Formula & Symmetry & Method & Intrinsic resistivity at 300 K [μΩ cm] \\
\hline
Ca4Mn5Co2Ir2Ru & C2/m & ML-r²SCAN & 79 \\
Sc2TiFe3B6 (scandium titanium iron boride) & Imm2 & ML-r²SCAN & 37.2 \\
Ba5In5Sn intermetallic & R-3c & ML-PBEsol with spin–orbit coupling & 136 \\
MgCuGa & F-43m & ML-r²SCAN & 6.8 \\
Os5Zn3 intermetallic & I4/mmm & ML-r²SCAN & 34.0 \\
BaPd5Ge3 & Cmcm & ML-r²SCAN & 50 \\
Mg5Ni3B2Rh3 & P4/mnc & ML-PBEsol with spin–orbit coupling & 17.5 \\
Ca3MgZn4Sb & Pm-3m & ML-r²SCAN & 30.3 \\
cubic Laves phase YRh2 & - & ML-GGA-PBEsol & 27.4 \\
V5As3 & Pnma & ML-GGA-PBEsol & 209 \\
NaSrLiZn3SiC12 & P-3m1 & ML-GGA-PBEsol & 9.4 \\
Pd3Ge (palladium germanide) & Pm-3m & ML-r²SCAN & 43.7 \\
Zr8C3NO3 & P-6m2 & ML-r²SCAN & 45.9 \\
Zr7BW6C9 & P1 & ML-GGA-PBEsol & 55 \\
Cu7GeIr6Ru7 & Cmcm & ML-r²SCAN & 32.4 \\
TaSn2 intermetallic & Pmma & ML-r²SCAN & 73 \\
LaAuSb2 (lanthanum gold antimonide) & P4/nmm & ML-r²SCAN & 35.0 \\
Nd3LuSiPt5 & Pnma & ML-r²SCAN & 61 \\
LaPt2Zn2Hf intermetallic & I4/mmm & ML-r²SCAN & 38.4 \\
Y4BS & Imma & ML-r²SCAN & 93 \\
CaFeGe & P4/nmm & ML-r²SCAN & 72 \\
MgTi4N5 (magnesium titanium nitride) & C2/m & ML-r²SCAN & 36.5 \\
Co3RhGe4 (cobalt rhodium germanide) & Pm & ML-r²SCAN & 33.6 \\
Sc4Ge2N & I4/mmm & ML-GGA-PBEsol & 76 \\
Co2AgMo intermetallic & R3m & ML-r²SCAN & 19.7 \\
Nb2C & P-31m & ML-r²SCAN & 38.1 \\
La2Zn3Co3Au18 intermetallic & P222_1 & ML-GGA-PBEsol & 37.8 \\
Ca4Ru4Si3 (calcium ruthenium silicide) & C2/c & ML-GGA-PBEsol & 106 \\
LaAg4In2 intermetallic & I4/mmm & ML-r²SCAN & 24.0 \\
MgAg6Ga8 & P-3m1 & ML-r²SCAN & 16.9 \\
HfAgSiAs & P4/nmm & ML-r²SCAN & 17.6 \\
RbSrSc2Sb2 & P-3m1 & ML-r²SCAN & 74 \\